Machine-learning estimates, not calculations

body-centered cubic W(110) grown on cubic CoAl(110) by ML-r2SCAN+rVV10 => work of separation 5.17 J/m²
matlockite-type BaHCl(001) grown on cubic antiperovskite K3OI(110) by ML-r2SCAN+rVV10 => work of separation 0.13 J/m²
hexagonal BN(0001) grown on zircon-type CaCrO4(100) by ML-r2SCAN+rVV10 => work of separation 0.3 J/m²
cubic HfW2(110) grown on hexagonal HfB2(0001) by ML-r2SCAN+rVV10 => work of separation 5.97 J/m²
orthorhombic FeAl6(100) grown on cubic ZnTe(110) by ML-r2SCAN+rVV10 (remark: this method failed a lab check: work of separation) => work of separation 0.98 J/m²
NaCl-type PaN(100) grown on tetragonal Nb4O5(100) by ML-r2SCAN+rVV10 => work of separation 2.97 J/m²
NaCl-type HgPo(110) grown on hexagonal Nb3Se4(10-10) by ML-r2SCAN+rVV10 => work of separation 1.09 J/m²
A15 W(111) grown on MgCu2-type YNi2(100) by ML-r2SCAN+rVV10 => work of separation 4.39 J/m²
Al(001)/Nb2O5(100) by ML-r2SCAN+rVV10 (remark: this method failed a lab check: a work of adhesion's change between two substrates) => work of separation 1.27 J/m²
V(110)/Pt-terminated PtCoO2(0001) by ML-r2SCAN+rVV10 (remark: this method has passed no lab check, and failed one on pairs that react) => work of separation 7.72 J/m²
P42/mnm GeO2(101) on P63mc GaN(10-10) by ML-r2SCAN+rVV10 => work of separation 0.93 J/m²
Fd-3m LiZn(111) on I4/mcm CuAl2(101) by ML-r2SCAN+rVV10 => work of separation 1.84 J/m²
P63/mmc LaSeF(0001) on I4/mmm Ba2PbO4(112) by ML-r2SCAN+rVV10 => work of separation 1.67 J/m²
Mn5Si3-type Y5Si3(0001) grown on hexagonal SrCuAs(11-20) by ML-r2SCAN+rVV10 (remark: this method failed a lab check: work of separation) => work of separation 1.81 J/m²
orthorhombic Ni2Si(100) grown on tetragonal Nb5Te4(100) by ML-r2SCAN+rVV10 => work of separation 1.25 J/m²
Im-3m Na(100) on P63/mcm Y5Ge3(10-10) by ML-r2SCAN+rVV10 => work of separation 0.83 J/m²